Estimates, from a fitted model

# ML-estimated fundamental band gap [eV]; ML-estimated rigidity modulus [gigapascals]; ML-estimated thermal conductivity [W/(m K)]
gadolinium tungsten molybdenum oxide (Gd2W0.6Mo2.4O12) 3.6 32 1.93
indium hafnium oxide (In1.97Hf0.03O3) 3.4 65 9.6
strontium scandium gallium telluride (Sr2ScGaTe5) 1.0 17 0.78
Mo0.9W0.1S0.28Se1.72 1.6 35 18.9
Tb2NF3 [Pbcn] 3.8 61 2.96
K2CuBr4 1.7 6.2 1.01
calcium titanium antimonide (Ca4TiSb4) 0.64 23 1.49
tin iridium osmium oxide (Sn15Ir1.8Os1.2O14) 1.2 38 1.94
Ga4GeSe8 2.2 21 1.37
cesium palladium iodide (CsPdI3) 1.3 5.4 0.53
Cu1.92N0.27Br0.03O0.78 2.1 21 2.37
MoS1.55Se0.45 1.8 39 42.2
Li0.11Na0.89AsSe2 1.7 11 0.79
ordered Mg0.5Hg0.5Se 1.5 15 1.10
lutetium tantalum silver oxide (Lu4Ta3AgO12) 2.8 72 2.16
gadolinium gallium oxide (Gd1.72Ga6.28O12) 4.8 63 4.62
Li2InGeBiSe6 1.7 16 0.76
ruthenium tin oxide (Ru0.98Sn0.02O2) 0.60 100 27.9
CdTl2SiSe4 1.7 12 0.440
Mg3Si0.7Ge0.3O 0.9 59 2.16
aluminum gallium iron oxide (Al0.8Ga0.2FeO3) 2.3 90 6.7
Al0.48Fe1.46Sc0.0564In0.0036O3 2.3 80 7.2
Cs2AgNd0.6Sb0.4Br6 2.5 9 0.280
Ti2SN2 1.6 90 8.6